# ML estimates (not first-principles results)

Compound; Space group; Case; Theory; Remark; Result
amorphous SiO2/HfO2 with an oxide layer of V; -; -; ML-r²SCAN; "a learned potential made the glass; this method failed a lab check; the HfO2 is largely crystalline"; threshold shift -0.23 V
CuZn (110)–YTaO₄ (1̄11) (M′-fergusonite structure) interface; -; -; ML-r²SCAN+rVV10; this method failed a lab check; work of separation 0.7 J/m²
Si₀.₇₁Mg₀.₂₉OxNy glass (N/(N+O) = 0.48); -; -; ML-r²SCAN with HSE06's shift; "a learned potential made the glass; this method failed a lab check"; predicted Tauc gap 5.1 eV
RbBS₃; P2₁/c; point defect Sb_S; ML-HSE; further charges may be stable; transition level above valence band (+1/0) 1.0 eV